CuMg2(AsO4)2 in P21/m, at 300 K | ML-r2SCAN meta-GGA | isotopically pure lattice thermal conductivity 8.8 W/(m K)
CrRuIrAl in F-43m, no. 216 | ML-r2SCAN meta-GGA | hole mass 0.41 m_e
Si2B11As(11-1) slab in Cm, no. 8 | an ML model of the study of adsorption in HSE06 (starting from r2SCAN's structures) | adsorption energy of CO by HSE06 -1.78 eV
zeta phase FeZn13(20-1) slab | ML-r2SCAN meta-GGA | work function 4.28 eV